Estimated by a model fitted to DFT

- LiTaO3 [R3c], Au migration by the interstitial mechanism, rhombohedral, charge +3: ML-predicted r2SCAN meta-GGA migration barrier 2.19 eV
- CaF2 [Fm-3m], Au migration by the interstitial mechanism, fluorite-type, charge +1: ML-predicted HSE06 hybrid DFT migration barrier 1.35 eV
- 4H-SiC, nitrogen interstitial migration, charge state +2: estimated HSE06 hybrid DFT migration barrier 2.48 eV
- bulk 2H-WSe₂, palladium interstitial migration, charge state +1: ML-estimated r2SCAN meta-GGA migration barrier 0.77 eV